Calculated results with some random noise added

We ran approximate HSE06 hybrid DFT on the complex formed by Li on the Ga site and In on the Ga site in GaN and found that its binding energy Eb (In_{Ga}^0 + Li_{Ga}^0 → (In_{Ga}–Li_{Ga})^0, isolated defects minus complex) is 0.21 eV.
When the complex formed by Sr on the Hf site and Mg on the Hf site in monoclinic HfO2 [P2_1/c, monoclinic] is calculated with approximate HSE06 hybrid DFT (remark: the host may rearrange around Mg_Hf–Sr_Hf(0); the host may rearrange around Sr_Hf(0)), the binding energy Eb (neutral defects, isolated defects minus complex) is 0.82 eV.
We ran approximate HSE06 hybrid DFT on an oxygen divacancy in monoclinic HfZrO4 [Pc, monoclinic] (ordered alloy structure) and found that its binding energy Eb (V_{O}^+2 + V_{O}^+2 → (V_{O}–V_{O})^+4, isolated defects minus complex) is -0.33 eV.